Estimated by a model fitted to DFT

Task: estimate the ML-predicted r2SCAN+rVV10 result for SRO(100) (Pnma) covered by Pt5Se4(001) (P21/c).
Answer: W_sep 1.38 J m⁻²

Q: What does ML-predicted r2SCAN+rVV10 give for lithium zinc nitride (110) (F-43m) covered by copper(100) (Fm-3m) (remark: this method failed a lab check: work of separation)?
A: The W_sep is 2 J m⁻².

Task: estimate the ML-predicted r2SCAN+rVV10 result for calcium hydride (011) (Pnma) covered by Hf5Te4(110) (I4/m) (remark: this method failed a lab check: work of separation).
Answer: W_sep 0.94 J m⁻²

Task: estimate the ML-predicted r2SCAN+rVV10 result for Bi2GeTe4(0001) (R-3m) covered by Na3OCl(110) (Pm-3m).
Answer: W_sep 0.36 J m⁻²